Wherever a method is named below, the value is a machine-learned estimate of what it would give, not a calculation or measurement. Some random noise has been added.

For the association energy (neutral pair from neutral constituents, > 0 is attractive) for the Cd_Si–Zr_i complex in zinc-blende SiGe (alloy in an ordered configuration), the surrogate HSE06 value is about 2.30 eV.
With the surrogate HSE06 functional, the interstitial trapping energy (energy before capture minus energy after, neutral charge states throughout) for diamond-cubic Ge (Fd-3m) containing the S_i defect attached to a vacancy decorated with three Al on adjacent substitutional sites works out to 5.1 eV.
Based on surrogate r²SCAN, the segregation energy (minimum dopant energy over interface sites minus its energy within the semiconductor) for one Hf atom in an interstitial position at the boundary between Si (100) and a film of Al (remark: an idealized interface) is estimated at -2.2 eV.
This section concerns a pair made of Br on a lattice site and Ti on a lattice site in germanium, whose E_b (neutral defects, > 0 is attractive) in surrogate HSE06 is about 2.06 eV.
Property: separation energy per unit area (after relaxation, impurity kept on the side that minimizes the energy); system: Mo-terminated MoB<sub>2</sub> (0001) coated with Au (111), with 10.9 atoms of O per square nanometre at the boundary (remark: not checked against measurements); surrogate r²SCAN value: 0.17 J/m^2.
Surrogate r2SCAN+rVV10 | an interface holding 9.7 atoms/nm² of S between Pd (111) and PtCoO<sub>2</sub> (01-12) (remark: this method has passed no lab check, and failed one on pairs that react) | work of adhesion (energy per area to part the interface into relaxed surfaces, leaving the impurity where the energy is lower) | 1.1 J/m^2
The value we adopt for the surrogate HSE06 E_bind (neutral defects, positive = bound) of a molybdenum–boron defect pair (Mo_Si–B_i) in silicon is about 2.8 eV.
The surrogate r²SCAN result for the dopant segregation energy of one Na atom in an interstitial position at the Si (100) face beneath a layer of Ta<sub>0.7</sub>Ga<sub>0.3</sub>O<sub>2.2</sub> (remark: an idealized interface; a learned potential made the glass) is about -3.8 eV.
Question: For Sb on a host lattice site located at the Si (100)/Hf (hcp) boundary (remark: an idealized interface), what is the segregation energy (dopant energy at the best interface site minus that inside the semiconductor) in surrogate r²SCAN? Answer: -0.9 eV.
For reference, the surrogate HSE06 binding energy (positive if they attract) (between neutral defects) for interstitial Cu next to interstitial Ni in zinc-blende AlAs (F-43m) is about 0.9 eV.
Note on Pd (111) deposited over 1.0e15 atoms/cm² of H on OsO<sub>2</sub> (110) (remark: this method has passed no lab check, and failed one on pairs that react): interfacial work of separation (both surfaces relaxed, impurity retained by the one that binds it more strongly) with surrogate r2SCAN+rVV10 is 1.5 J/m^2.
As for C-terminated WC (0001) covered first with O at a dose of 3.2e14 cm^-2 and then with Ca (111) (remark: this method has passed no lab check, and failed one on pairs that react), the relaxed interfacial work of separation with surrogate r2SCAN+rVV10 comes out at 3.2 J/m^2.
With exchange and correlation described by surrogate HSE06, the association energy (isolated defects minus complex) for neutral defects for C on O's site next to vanadium on Ge's site in alpha-quartz GeO2 (P3121) is 2.4 eV.
According to surrogate r2SCAN+rVV10, the interfacial work of separation (both surfaces relaxed, impurity retained by the one that binds it more strongly) for Cr (110)/C-terminated WC (0001) with S impurities at 2.7e14 cm⁻² between film and substrate (remark: this method has passed no lab check, and failed one on pairs that react) equals 5.3 J/m^2.
